Rough figures, taken from calculations and perturbed at random.

For reference, the approximate HSE migration barrier along [0 0 1] for B diffusing interstitially in polar orthorhombic HfO2 (q=+3) is 0.76 eV.
The approximate HSE data give the migration barrier for 3D diffusion for diffusion of In-site Ca via In vacancies in bixbyite In2O3 (q=-4) (remark: The guest and the vacancy have formal charges of one sign, so they may repel, and be kept together only by the definition) as 1.84 eV.
In approximate r²SCAN, the migration barrier for 3D diffusion associated with Al migration by the vacancy mechanism in MgO (Fm-3m, rock-salt, on Mg's site, paired with a vacancy of Mg, charge -1) is 2.13 eV.
System: Li diffusing interstitially in ordered crystalline InGaZnO4 (q=+1); functional: approximate r²SCAN; migration barrier along [0 1 0]: 0.8 eV.
In this work, the migration barrier for 3D diffusion for P diffusing interstitially in anatase TiO2 (q=+5) at the approximate HSE level is about 2.76 eV.
The value we adopt for the approximate HSE E_m in the (0 0 1) plane of S migration by the interstitial mechanism in ZnO (P63mc, wurtzite, charge +2) is about 1.2 eV.
